Properties predicted by machine learning for materials that may not exist:

Mn2 Nb5 Ta1 [I4/mmm, tetragonal] / ML-r2SCAN / elastic constant (C11): 265 GPa